{"formula": "Fe(110) on B-ended HfB2(0001) (aluminium diboride structure)", "xc": "ML-r2SCAN+rVV10", "remark": "this method failed a lab check", "ideal work of separation [J/m²]": 5.55}
{"formula": "monoclinic Ca(Np2H8N2)(Np2O4)", "sg": "C2/m", "xc": "ML-r2SCAN+rVV10", "average electron effective mass [m0]": 6.4}
{"formula": "HgCdO2", "sg": "R-3m", "case": "Cl on O's site", "xc": "ML-hybrid DFT (HSE06)", "remark": "further charges may be stable", "transition level ε(0/+) measured from the VBM [eV]": 1.78}
{"formula": "monoclinic ordered MgIn0.75Al0.25", "sg": "P2/m", "xc": "ML-DFT (r2SCAN)", "shear modulus G [GPa]": 20.9}